Q: What does ML-DFT-r2SCAN give for Zr6OsIr (P4/m)?
A: The negative ratio of transverse to axial strain is 0.34.

Q: What does ML-r2SCAN+SOC give for Cs2PbCeSe4 (P2/m, #10)?
A: The electronic band gap at the r2SCAN+SOC level is 0.4 eV.

Q: What does ML-r2SCAN+rVV10 give for CdIn4GeSe8 (R3m)?
A: The bulk modulus (K) is 57 GPa.

Q: What does ML-DFT-r2SCAN give for Y5TiCo3NiIr (P-1, #2)?
A: The mass density is 6.9 g/cc.

Task: estimate the ML-DFT-r2SCAN result for Sm2Sc12Ni6Ge3P5 (R-3m, #166).
Answer: E_coh 5.1 eV atom⁻¹

Task: estimate the ML-PBE0 result for AlCrTa2O8 (Cmm2, #35).
Answer: predicted Eg (direct) 4.7 eV

Q: What does ML-r2SCAN+rVV10 shifted to the HSE06 gap give for NaCuUSe3 (Cmcm, #63)?
A: The absorption coefficient at 589 nm from direct transitions is 0 per μm.

Q: What does ML-DFT-r2SCAN give for La2Pd6Ge (C2/m, #12) (remark: probably metallic, and in good metals electrons carry most of the heat)?
A: The lower limit of lattice thermal conductivity is 0.61 W/(m K).